formula	symmetry	method	electronic dielectric constant
Rb3SrAl5O10	#173	ML-r²SCANh	2.6
Ba4ZrAs4	#14	ML-r²SCAN and r²SCAN+rVV10	7.7